Output of a DFT surrogate for real and hypothetical materials.

* amorphous PTeS (atomic ratio P:Te:S = 31:64:5): ML-r²SCAN with HSE06's shift (remark: a learned potential made the glass; this method failed a lab check) predicted Tauc gap 0.59 eV